Neural-network predictions for real and hypothetical materials

When the 6H-SiC(0001)/YRh5 interface is calculated with ML-r²SCAN with HSE06 band edges (remark: this method failed a lab check), the electron barrier height is 1.12 eV.

We ran ML-r²SCAN on melt-quenched amorphous Si0.54Al0.35Ti0.11O1.825 (remark: a learned potential made the glass) and found that its E_form is -2.99 eV per atom.

We ran ML-r²SCAN+rVV10 with HSE06 band edges on the rhombohedral trifluoride-type AlF3(01−12)–Cu(001) interface and found that its electron barrier height is 1.95 eV.

We ran ML-r²SCAN+rVV10 with HSE06 band edges on Pd(100) deposited on rhombohedral MoS2(0001) (remark: this method failed a lab check) and found that its electron barrier height is 0.73 eV.

When the Sr-terminated orthorhombic perovskite-type SrHfO3(010)–Au(111) interface is calculated with ML-r²SCAN+rVV10 with HSE06 band edges, the electron barrier height is 3.70 eV.

When the (10-11) surface of Ba3Gd4O9 in R32 is calculated with an ML model of the study of adsorption in HSE06 (starting from r²SCAN's structures), the adsorption energy E_ads of H at the HSE06 level is 0.03 eV.

When the neutral V(Ru) defect in tetragonal TaRu2As in I4/mmm (Ru-rich limit) is calculated with ML-r²SCAN, the defect formation energy is 0.41 eV.

When trigonal CaSrBa in P3m1 is calculated with ML-r²SCAN+rVV10, the shear modulus G is 6.5 GPa.